Surrogate-model predictions

wurtzite AlN, Fe on Al's site next to interstitial N / ML-HSE06 / binding energy (attraction positive) for Fe_Al(0) + N_i(+1) → Fe_Al–N_i(+1): 0.63 eV
crystalline InGaZnO4, with Ga and Zn ordered in rows, one F atom in place of a host O atom paired with Y on the Ga sublattice at nearest-neighbour distance / ML-estimated HSE06 / binding energy (positive if they attract) (between neutral defects): 0.25 eV